Q: What does ML-r2SCAN with HSE06 band edges give for ZnO (000-1) contacted by Mo$_3$Ga (remark: this method failed a lab check)?
A: The n-type SBH is 0.06 eV.

Q: What does ML-HSE06 with spin–orbit coupling give for a Si$_{0.5625}$Ge$_{0.34375}$Sn$_{0.09375}$/Si heterostructure on a (001) Si substrate (remark: this method failed a lab check)?
A: The conduction band discontinuity ΔE$_c$ (positive if higher in Si) is -0.09 eV.

Task: estimate the ML-HSE06 with spin–orbit coupling result for an In$_{0.25}$Al$_{0.6875}$Ga$_{0.0625}$As$_{0.4375}$P$_{0.5625}$/In$_{0.125}$Al$_{0.6875}$Ga$_{0.1875}$As$_{0.875}$P$_{0.125}$ heterostructure on a (110) InP substrate (remark: this method failed a lab check).
Answer: valence band discontinuity ΔE$_v$ (positive if higher in In$_{0.25}$Al$_{0.6875}$Ga$_{0.0625}$As$_{0.4375}$P$_{0.5625}$) -0.15 eV

Task: estimate the ML-r²SCAN result for the La-Co-Zn compound LaCo$_5$Zn$_7$ (Imm2).
Answer: Drude plasma energy ħΩ_p 3.50 eV

Task: estimate the ML model of a learned potential result for amorphous SiO$_2$-La$_2$O$_3$-TiO$_2$ (molar ratio 83.2:15.6:1.2).
Answer: ρ$_{mass}$ 3.37 g/cm³

Q: What does ML-PBEsol with spin–orbit coupling give for Rh$_7$CdTiY$_7$S$_7$ (P-62m)?
A: The electron-phonon resistivity at 300 K is 69 micro-ohm cm.

Q: What does ML-r2SCAN+rVV10 with HSE06 band edges give for SiC (10−10) (4H structure) with an Ir (001) overlayer?
A: The n-type SBH is 1.91 eV.

Q: What does ML-r2SCAN+rVV10 give for Ge$_2$ClF$_3$ (P2$_1$3)?
A: The ΔH$_f$ is -1.89 eV/atom.

Q: What does ML-r2SCAN, quasi-harmonic to first order give for the La-Mg-In-Ga compound La$_4$MgInGa$_2$ (P-62c)?
A: The r2SCAN-calculated average linear thermal expansivity at T = 300 K is 13.7 ppm/°C.

Q: What does ML-r²SCAN give for a (001) slab of sodium cadmium telluride (Na$_2$CdTe$_3$) (P2$_1$)?
A: The E$_{surf}$ is 0.20 J/m2.

Q: What does ML-r²SCAN give for a (110) slab of lanthanum iridium antimonide (LaIrSb$_3$) (Pbcm)?
A: The E$_{surf}$ is 0.80 J/m2.

Q: What does ML-r²SCAN give for HfBe on top of ZrO$_2$, with 2 interfacial O atoms per nm² (remark: a learned potential made the glass; this method failed a lab check)?
A: The EWF is 3.63 eV.

Task: estimate the ML-r2SCAN+rVV10 result for LaNb (Pca21).
Answer: ΔH$_f$ 0.15 eV/atom

Q: What does ML-r2SCAN with HSE06 band edges give for the point defect La$_\text{Al}$ in Al$_3$Sc$_2$LaCa$_3$O$_{12}$ (I4mm) (remark: further charges may be stable)?
A: The donor level (0/+) above E$_v$ is 0.86 eV.

Task: estimate the ML-HSE06 result for praseodymium samarium sulfide (PrSmS$_3$) (Pnma) (remark: 4f levels left out).
Answer: estimated band-gap energy 1.45 eV

Task: estimate the ML-HSE06 result for the point defect F$_\text{S}$ in Na$_2$GeOS$_2$ (Cmc2$_1$) (remark: further charges may be stable).
Answer: donor level (0/+) above E$_v$ 2.24 eV

Task: estimate the ML-r²SCAN result for dysprosium indium oxide (Dy$_3$InO$_6$) (Pnnm) (remark: without LO-TO splitting).
Answer: highest-frequency Γ mode without LO–TO splitting 662 1/cm

Task: estimate the ML-r²SCAN result for HfGaFePtRh6 (P4/mmm).
Answer: estimated band-gap energy 0.00 eV

Task: estimate the ML-r²SCAN result for SrSc6Ni2H3Pd5 (Pmmm).
Answer: bulk modulus B 91 GPa

Q: What does ML-r²SCAN give for the Mn-Pd-Au compound MnPdAu (Cm)?
A: The Drude plasma energy ħΩ_p is 4.53 eV.

Q: What does ML-r²SCAN give for mercury oxide (Hg$_2$O$_3$) (Pnma)?
A: The ΔH$_f$ is -0.12 eV/atom.

Task: estimate the ML-r2SCAN with HSE06 band edges result for F-terminated diamond (111) contacted by TiCu$_2$Al (remark: this method failed a lab check).
Answer: n-type SBH 0.64 eV

Task: estimate the ML-r²SCAN result for amorphous Zr$_{0.54}$Hf$_{0.46}$O$_{0.8}$N$_{0.8}$ (remark: a learned potential made the glass).
Answer: ε$_s$ 27.8

Q: What does ML-r²SCAN give for Hf7TiCd8O24 (P312)?
A: The directionally averaged lattice thermal conductivity κ$_l$ at 300 K for a monoisotopic composition (Peierls–Boltzmann equation, r2SCAN) is 3.11 W m-1 K-1.